compound & symmetry & case & theory & remark & result \\
\hline
Mg$_{0.43}$Si$_{0.43}$La$_{0.14}$O$_{0.814}$N$_{0.458}$ glass & - & - & an ML model of a learned potential & - & mass per unit volume 3.56 g/cm^3 \\
monolayer Bi2Te3 on Re(10-10) & - & - & ML-r2SCAN+rVV10 with HSE06 band edges & this method failed a lab check & electron injection barrier -0.54 eV \\
LaGaO$_3$–BaTiO$_3$ heterointerface (substrate: CaTiO$_3$(001)) & - & - & an ML model of a dielectric-dependent hybrid + spin-orbit coupling & this method failed a lab check & VBO (LaGaO$_3$ − BaTiO$_3$) -0.41 eV \\
non-crystalline Mo$_{80}$Y$_{14}$B$_6$ & - & - & ML-r2SCAN meta-GGA & a learned potential made the glass & formation energy per atom (E$_{form}$) 0.30 eV/atom \\
HgAl$_2$SiAs$_4$(102) surface & I-42m, tetragonal & - & ML-r2SCAN meta-GGA & - & IP 5.42 eV \\
Ti$_{40}$Mg$_{26}$Zr$_{19}$N$_{15}$ glass & - & - & ML-r2SCAN meta-GGA & a learned potential made the glass; the modulus is about 15% above a fully relaxed glass's & Young's modulus of elasticity 90 GPa \\
Y$_4$Ti$_3$FeN$_6$ & I4$_1$/amd, tetragonal & - & ML-r2SCAN meta-GGA & - & compression modulus 172 GPa \\
amorphous Ge42In20Se38 & - & - & ML-r2SCAN with HSE06's shift & a learned potential made the glass; this method failed a lab check & estimated optical band gap (Tauc) 0.44 eV \\
Al2GeTe & I-42d & (110) surface, from the bulk band edges & ML-HSE06 hybrid DFT & - & IP 5.22 eV \\
VPd$_2$ in contact with InGaP$_2$ (001) & - & - & ML-r2SCAN meta-GGA & - & interface energy -0.05 J m-2 \\
(MgO)$_{0.52}$(SiO$_2$)$_{0.48}$ glass & - & - & ML-r2SCAN+rVV10 & a learned potential made the glass & formation energy per atom (E$_{form}$) -3.00 eV/atom \\
SbTi$_5$Se$_8$(203) surface & C2/m, monoclinic & - & ML-r2SCAN meta-GGA & - & surface energy γ 0.37 J m-2 \\
Ti$_3$Co$_8$SnPd$_4$ & Fmm2, orthorhombic & - & ML-r2SCAN meta-GGA & - & modulus of rigidity (G) 75 GPa \\
ZrSc$_2$Ti$_2$N$_6$(130) surface & Cmcm, orthorhombic & - & an ML model of the study of adsorption in HSE06+D4 (starting from r2SCAN's structures) & - & CO adsorption energy (HSE06+D4) -1.46 eV \\
MgS & F-43m & interstitial Mg & ML-r2SCAN+rVV10 with HSE06 band edges & further charges may be stable & transition level ε(+/0) measured from the VBM 4.05 eV \\
BaDyTi$_3$Fe$_{10}$O$_{22}$ & P2$_1$, monoclinic & - & ML-HSE06 hybrid DFT & 4f levels left out & estimated E$_g$ 1.26 eV \\
Sr$_2$AgF$_6$(110) surface & Cmce, orthorhombic & from the bulk band edges & ML-HSE06 hybrid DFT & - & IP 7.48 eV \\
Li$_6$Y$_2$Ge$_2$O$_{11}$ & P2$_1$, monoclinic & - & ML-r2SCANh & - & high-frequency dielectric constant ε$_∞$ 3.00 \\
Ga$_{0.5}$Al$_{0.5}$N–Al$_{0.9375}$In$_{0.0625}$N heterointerface (substrate: Al$_{0.25}$Ga$_{0.75}$N(10−10)) & - & - & ML-HSE06 + spin-orbit coupling & this method failed a lab check & VBO (Al$_{0.5}$Ga$_{0.5}$N − In$_{0.0625}$Al$_{0.9375}$N) 0.29 eV \\
Hf$_2$TaNbGe$_2$ & Immm, orthorhombic & - & ML-r2SCAN meta-GGA & - & compression modulus 167 GPa \\
Fm-3m Ca(111) on Fm-3m MgO(100), fit 2 & - & - & ML-r2SCAN+rVV10 with HSE06 band edges & this method failed a lab check & electron injection barrier 1.99 eV \\
Rb$_3$N$_2$F$_9$(12-31) surface & P321, trigonal & from the bulk band edges & ML-HSE06 hybrid DFT & - & IP 8.01 eV \\
Hf$_2$TeO$_6$ & I4/mmm, tetragonal & - & ML-r2SCAN meta-GGA & - & effective mass of holes 1.07 m₀ \\
Li$_5$Nd$_4$Si$_4$O$_{16}$F & I-4, tetragonal & point defect v$_{F}$ & ML-HSE06 hybrid DFT & further charges may be stable; 4f levels left out & transition level ε(0/-) measured from the VBM 6.01 eV \\
amorphous Al81Si19 oxynitride with 12% N & - & - & ML-r2SCAN meta-GGA & a learned potential made the glass & static dielectric constant 8.1 \\
Cu2Ir5B4 & I4mm & - & ML-r2SCAN meta-GGA & - & E$_{form}$ -0.18 eV/atom \\
Pna21 ZnGeN2(010) on R-3m Sb2Te3(0001) & - & - & ML-r2SCAN+rVV10 with HSE06 band edges & - & VBO (ZnGeN$_2$ − Sb$_2$Te$_3$) -1.38 eV \\
(Ta$_2$O$_5$)$_{0.512}$(Al$_2$O$_3$)$_{0.14}$(WO$_3$)$_{0.264}$(TiO$_2$)$_{0.083}$ glass & - & - & ML-r2SCAN with HSE06's shift & a learned potential made the glass; this method failed a lab check & estimated optical band gap (Tauc) 4.32 eV \\
CoNiPd$_4$ & Fd-3m, cubic & - & ML-r2SCAN meta-GGA & - & ρ(300 K) 4.7 μΩ-cm \\
La3GaTe6 & Cmc21 & interstitial B & an ML model of the study of a defect (r2SCAN, against HSE06's band edges) & further charges may be stable & defect formation energy E$_f$ (E$_F$ at midgap, most favorable chemical potentials) 3.03 eV \\
tetragonal Ca$_4$Sb$_2$O (001) on monoclinic LuNbO$_4$ (010) & - & - & ML-r2SCAN+rVV10 & this method failed a lab check & work of separation W$_{sep}$ 0.73 J m-2 \\
ZnMgPF & Cm & - & ML-HSE06 hybrid DFT & - & E$_{form}$ -1.53 eV/atom \\